Values estimated by a neural network for real and hypothetical materials

When Cr on Ge's site in GeS2 in I41/acd is calculated with ML-r2SCAN+rVV10 with HSE06 band edges (remark: further charges may be stable), the (0/-1) thermodynamic transition level above the valence band edge is 2.01 eV.
We ran ML-DFT-HSE06 on a P(Y) center in yttrium(III) phosphate in I41/amd (remark: further charges may be stable) and found that its (0/-1) thermodynamic transition level above the valence band edge is 6.17 eV.
When interstitial S in Mg4Ta6N12S in I-43m is calculated with ML-r2SCAN with HSE06 band edges (remark: further charges may be stable), the (0/-1) thermodynamic transition level above the valence band edge is 2.33 eV.
When a N(Se) center in K3Rb3Se2S2 in P-62m is calculated with ML-DD-RSH-CAM (remark: further charges may be stable), the (0/-1) thermodynamic transition level above the valence band edge is 3.24 eV.
We ran ML-DD-RSH-CAM on a P(In) center in InAlP2 in I-42d (remark: further charges may be stable) and found that its (0/-1) thermodynamic transition level above the valence band edge is 2.09 eV.
When Sb on O's site in Na14Gd2Al7B7O31 in Pc is calculated with ML-DFT-HSE06 (remark: further charges may be stable), the (0/-1) thermodynamic transition level above the valence band edge is 3.63 eV.
We ran ML-DFT-HSE06 on a v(P) center in BaGe2P2 in P42mc (remark: further charges may be stable) and found that its (0/-1) thermodynamic transition level above the valence band edge is 0.72 eV.
We ran ML-DD-RSH-CAM on a v(O) center in Na3Ga2(PO4)2F3 in Cmcm (remark: further charges may be stable) and found that its (0/-1) thermodynamic transition level above the valence band edge is 8.35 eV.
We ran ML-DFT-HSE06 on a v(N) center in ZnSrGe2N4 in I-4 (remark: further charges may be stable) and found that its (0/-1) thermodynamic transition level above the valence band edge is 2.48 eV.
When Mg on In's site in AgIn5S8 in F-43m is calculated with ML-DD-RSH-CAM (remark: further charges may be stable), the (0/-1) thermodynamic transition level above the valence band edge is 0.28 eV.
We ran ML-r2SCAN with HSE06 band edges on a Li(Cd) center in MgCdSi2P4 in I-4 (remark: further charges may be stable) and found that its (0/-1) thermodynamic transition level above the valence band edge is 0.17 eV.
We ran ML-DFT-HSE06 on a Sb(Te) center in gallium germanium telluride in R-3m (remark: further charges may be stable) and found that its (0/-1) thermodynamic transition level above the valence band edge is 0.00 eV.